Task: estimate the ML-r2SCAN+U result for Cu₂MnSbO₄ (P3̄m1).
Answer: formation energy from the elements -1.21 eV atom⁻¹

Q: What does ML-r2SCAN give for the Co₃SiO₄ (110) surface (P4̄3n)?
A: The specific surface energy is 0.81 J/m².

Q: What does ML-r2SCAN+rVV10 with HSE06 band edges give for Fm-3m LaTe(100) on R-3m RbSmSe2(10-14) (remark: this method failed a lab check; 4f levels left out)?
A: The n-SBH is 0.22 eV.

Q: What does ML-r2SCAN+rVV10 give for Cs4RbKBi2 (P-6m2)?
A: The formation energy from the elements is -0.48 eV atom⁻¹.